Machine-learning estimates for possibly hypothetical materials

With ML-HSE06, we obtain for the (110) surface of AgCu2VSe4 in P-42m (from the bulk band edges) an ionization potential of 4.84 eV.
Calculations on a dilute Ni solute in Ru in Fm-3m with ML-r2SCAN yield a heat of solution from its element of 0.38 eV.
With ML-r2SCAN+rVV10 with HSE06 band edges, we obtain for 1L Bi2Te3 in contact with PtTe2 (remark: this method failed a lab check) an electron barrier of -0.56 eV.
Calculations on YCu5 on top of ZnS(001) with ML-r2SCAN with HSE06 band edges (remark: this method failed a lab check) yield an electron barrier of 0.89 eV.
With ML-r2SCAN, we obtain for Th2CrRh in P21/m a resistivity at 300 K of 56 μΩ cm.
With ML-r2SCAN+rVV10, we obtain for Tl2In2Sb3As in P-62m an estimated band gap of 0.00 eV.
With ML-r2SCAN+rVV10, we obtain for a-Si69N26Ba5 (mass density 2.877 g cm⁻³) (remark: a learned potential made the glass) a formation energy of -0.33 eV/atom.
With ML-r2SCAN+rVV10, we obtain for a-P0.51Si0.49O1.585N0.447 (remark: a learned potential made the glass) a formation energy of -2.21 eV/atom.
Calculations on CeLiBr5 in C2/c with ML-r2SCAN+rVV10 yield a hole mass of 3.13 m_e.
With ML-r2SCAN and HSE06, we obtain for NaFeO3 in R-3 an electronic permittivity of 5.59.
With ML-r2SCAN, we obtain for V2Mn2C3 in R-3m a resistivity at 300 K of 45.6 μΩ cm.
Calculations on the (1 1 2) face of K2Zn2Ga7P9 in Imm2 with ML-r2SCAN+rVV10 yield a surface energy of 0.80 J/m2.